Surrogate-model predictions

When Ag on Hf's site next to interstitial Be in monoclinic HfO2 (P21/c) is calculated with estimated HSE06, the binding energy (positive if they attract) (between neutral defects) is 7.9 eV.

When a Hf–Sn defect pair (Hf_Ga–Sn_Ga) in α-GaN is calculated with ML-HSE06 (remark: shallow levels aren't counted), the transition level above valence band (+1/0) is 3.17 eV.

We ran ML-predicted HSE06 on a F–O defect pair (F_O–O_i) in monoclinic ZrO2 and found that its binding energy (positive if they attract) (Fermi level at the host's own trapped hole's level) is -0.98 eV.

When a C–Cu defect pair (C_i–Cu_i) in α-Al2O3 is calculated with surrogate HSE06, the binding energy (positive if they attract) (C_i(-2) + Cu_i(+1) → C_i–Cu_i(-1)) is 2.16 eV.